Properties predicted by machine learning for real and hypothetical materials (not simulated directly):

| Compound | Theory | Remark | n-type barrier height [eV] |
|---|---|---|---|
| 3C-Ag(111)/hexagonal InN(10-10) Schottky contact | ML-r²SCAN+rVV10 with HSE06 band edges | this method failed a lab check | -0.5 |
| cubic FeNi3(100)/monoclinic HgCdO2(11-1) Schottky contact | ML-r²SCAN+rVV10 with HSE06 band edges | this method failed a lab check | 0.0 |
| fcc Cu(110)/trigonal CaMg2As2(0001) Schottky contact, coincidence cell 3 | ML-r²SCAN+rVV10 with HSE06 band edges | this method failed a lab check | 0.8 |
| monoclinic Pd5B2(100)/trigonal GeO2(10-10) Schottky contact | ML-r²SCAN+rVV10 with HSE06 band edges | this method failed a lab check | 1.7 |
| body-centered cubic Nb(110)/monoclinic As2S3(010) Schottky contact | ML-r²SCAN+rVV10 with HSE06 band edges | this method failed a lab check | 1.6 |
| tetragonal HfSiS(001)/hexagonal WSe2(0001) Schottky contact | ML-r²SCAN+rVV10 with HSE06 band edges | this method failed a lab check | 1.0 |
| face-centered cubic Al(110)/orthorhombic Ag3PSe4(110) Schottky contact | ML-r²SCAN+rVV10 with HSE06 band edges | this method failed a lab check | 0.5 |
| tetragonal YSi2(001)/orthorhombic YCrO3(110) Schottky contact | ML-r²SCAN+rVV10 with HSE06 band edges | this method failed a lab check | 1.6 |
| fcc Cu(100)/tetragonal AcOBr(001) Schottky contact | ML-r²SCAN+rVV10 with HSE06 band edges | this method failed a lab check | 1.5 |
| Cmcm ZrSi2(021) on Fm-3m RbH(100) | ML-r²SCAN+rVV10 with HSE06 band edges | this method failed a lab check | 2.0 |
| cubic TaN(100)/hexagonal Li3P(10-11) Schottky contact | ML-r²SCAN+rVV10 with HSE06 band edges | this method failed a lab check | 0.0 |
| hexagonal V2AlC(0001)/cubic C(111) Schottky contact | ML-r²SCAN+rVV10 with HSE06 band edges | this method failed a lab check | 4.3 |